Approximate values from a learned model for possibly hypothetical materials

Q: What does ML-DFT-r2SCAN give for La2Ga3SiRh5 (space group R-3m)?
A: The AU is 0.27.

Task: estimate the ML-DFT-r2SCAN result for Ba3Nb8Zn4Cu (space group P4/mmm).
Answer: AU 2.1

Task: estimate the ML-r2SCAN+rVV10 result for ordered Ba2.5Sr2.5Bi3 (space group I4mm).
Answer: AU 0.4

Q: What does ML-DFT-r2SCAN give for Sr2La2O5 (space group Pcca)?
A: The AU is 0.5.

Task: estimate the ML-r2SCAN+rVV10 result for cesium calcium tribromide (space group P4/mbm).
Answer: AU 0.7

Q: What does ML-r2SCAN+rVV10 give for Y6GaSe2S3 (space group C2/m)?
A: The AU is 1.1.

Q: What does ML-DFT-r2SCAN give for Sr2PdAuAs2 (space group P-6m2)?
A: The AU is 0.3.

Q: What does ML-r2SCAN+U give for Tl2MgNp3O12 (space group Pcca)?
A: The AU is 1.4.

Task: estimate the ML-DFT-r2SCAN result for LaMg6Cu7SiIr2 (space group I41/amd).
Answer: AU 0.26

Task: estimate the ML-DFT-r2SCAN result for CaLaVO5 (space group Cc).
Answer: AU 1.1

Task: estimate the ML-r2SCAN+U result for ScGeBO5 (space group P21/c).
Answer: AU 0.3

Q: What does ML-DFT-r2SCAN give for AlNiPdZn (space group P2/m)?
A: The AU is 9.

Q: What does ML-DFT-r2SCAN give for Ti4SnGeN2 (space group P-6m2)?
A: The AU is 0.15.

Q: What does ML-DFT-r2SCAN give for Ni6Pt24TlPb (space group P4/mmm)?
A: The AU is 0.23.

Task: estimate the ML-DFT-r2SCAN result for Zr5NiAl4 (space group P4/mmm).
Answer: AU 1.8

Q: What does ML-DFT-r2SCAN give for Ta6CoGa (space group Pm-3)?
A: The AU is 0.5.

Task: estimate the ML-DFT-r2SCAN result for CaHf4N6 (space group Cc).
Answer: AU 1.0

Task: estimate the ML-DFT-r2SCAN result for LiSnTe2 (space group I41md).
Answer: AU 0.6

Q: What does ML-DFT-r2SCAN give for CaLaInSi2 (space group C2/m)?
A: The AU is 0.5.

Task: estimate the ML-DFT-r2SCAN result for NiW2Se4 (space group P-1).
Answer: AU 1.5

Task: estimate the ML-DFT-r2SCAN result for Y3Ag3F2 (space group P-62m).
Answer: AU 0.27

Q: What does ML-DFT-r2SCAN give for DyGe2Si2 (space group I4/mmm)?
A: The AU is 2.1.

Task: estimate the ML-DFT-r2SCAN result for ordered Ba0.75Ca0.25Au (space group P4/mmm).
Answer: AU 0.08

Q: What does ML-DFT-r2SCAN give for ScTaTl2InSbS8 (space group P-1)?
A: The AU is 1.3.